At the ML-r²SCAN+rVV10 level, amorphous Ge<sub>46</sub>Te<sub>20</sub>Se<sub>34</sub> (remark: a learned potential made the glass) shows a formation energy per atom of -0.06 eV per atom. At the ML-r²SCAN level, Fe<sub>56</sub>Co<sub>14</sub>Sc<sub>10</sub>B<sub>20</sub> glass (remark: a learned potential made the glass) shows a formation energy per atom of -0.04 eV per atom. At the ML-r²SCAN+rVV10 level, amorphous Zn58Fe29Zr13 oxide (remark: a learned potential made the glass) shows a formation energy per atom of -2.08 eV per atom. According to ML-r²SCAN+rVV10, amorphous Al50Si40Zr10 oxide (remark: a learned potential made the glass) has a formation energy per atom of -3.12 eV per atom. According to ML-r²SCAN+rVV10, amorphous P<sub>41</sub>Te<sub>12</sub>Se<sub>47</sub> (remark: a learned potential made the glass) has a formation energy per atom of 0.04 eV per atom. At the ML-r²SCAN+rVV10 level, amorphous Si<sub>0.82</sub>B<sub>0.18</sub>O<sub>0.229</sub>N<sub>1.12</sub> (remark: a learned potential made the glass) shows a formation energy per atom of -1.30 eV per atom. According to ML-r²SCAN+rVV10, amorphous 35.2Al<sub>2</sub>O<sub>3</sub>·18.9B<sub>2</sub>O<sub>3</sub>·36.1SiO<sub>2</sub>·9.8Y<sub>2</sub>O<sub>3</sub> (remark: a learned potential made the glass) has a formation energy per atom of -3.08 eV per atom. According to ML-r²SCAN, amorphous Zr69P18B7Pt6 (remark: a learned potential made the glass) has a formation energy per atom of -0.68 eV per atom. At the ML-r²SCAN+rVV10 level, amorphous Sn27Ge20Te48P5 (remark: a learned potential made the glass) shows a formation energy per atom of -0.03 eV per atom. According to ML-r²SCAN+rVV10, amorphous Ni32N18H27C23 at 2.728 g/cm³ (remark: a learned potential made the glass) has a formation energy per atom of 0.19 eV per atom. At the ML-r²SCAN+rVV10 level, amorphous Al<sub>12</sub>Se<sub>88</sub> (remark: a learned potential made the glass) shows a formation energy per atom of -0.14 eV per atom. According to ML-r²SCAN+rVV10, amorphous Ge21Nb31Se48 (remark: a learned potential made the glass) has a formation energy per atom of -0.51 eV per atom. According to ML-r²SCAN+rVV10, amorphous Ta<sub>9</sub>As<sub>69</sub>Te<sub>22</sub> (remark: a learned potential made the glass) has a formation energy per atom of 0.00 eV per atom. At the ML-r²SCAN+rVV10 level, amorphous Se60Ge5In35 (remark: a learned potential made the glass) shows a formation energy per atom of -0.53 eV per atom. According to ML-r²SCAN+rVV10, amorphous Co66P23Zn11 oxide (remark: a learned potential made the glass) has a formation energy per atom of -2.00 eV per atom. According to ML-r²SCAN+rVV10, amorphous Ga<sub>32</sub>C<sub>68</sub> (density 2.924 g/cm³) (remark: a learned potential made the glass) has a formation energy per atom of 0.47 eV per atom. According to ML-r²SCAN+rVV10, amorphous Se69Ca31 oxide (remark: a learned potential made the glass) has a formation energy per atom of -1.68 eV per atom. According to ML-r²SCAN+rVV10, amorphous Sb28Te49O23 (remark: a learned potential made the glass) has a formation energy per atom of -0.33 eV per atom. At the ML-r²SCAN+rVV10 level, amorphous 71.9SnO<sub>2</sub>·24CaO·4.2B<sub>2</sub>O<sub>3</sub> (remark: a learned potential made the glass) shows a formation energy per atom of -2.08 eV per atom. At the ML-r²SCAN+rVV10 level, amorphous 52.4SiO<sub>2</sub>·22Al<sub>2</sub>O<sub>3</sub>·25.6MgO (remark: a learned potential made the glass) shows a formation energy per atom of -3.05 eV per atom. At the ML-r²SCAN+rVV10 level, amorphous Sn<sub>12</sub>Ge<sub>43</sub>Te<sub>27</sub>Se<sub>18</sub> (remark: a learned potential made the glass) shows a formation energy per atom of -0.04 eV per atom. At the ML-r²SCAN+rVV10 level, amorphous Ge<sub>14</sub>Si<sub>25</sub>Te<sub>15</sub>Se<sub>46</sub> (remark: a learned potential made the glass) shows a formation energy per atom of -0.23 eV per atom. At the ML-r²SCAN+rVV10 level, amorphous Y<sub>0.93</sub>B<sub>0.07</sub>O<sub>1.036</sub>N<sub>0.309</sub> (remark: a learned potential made the glass) shows a formation energy per atom of -3.21 eV per atom. At the ML-r²SCAN+rVV10 level, amorphous B<sub>0.6</sub>Ba<sub>0.15</sub>La<sub>0.14</sub>Si<sub>0.11</sub>O<sub>1.151</sub>N<sub>0.219</sub> (remark: a learned potential made the glass) shows a formation energy per atom of -2.63 eV per atom.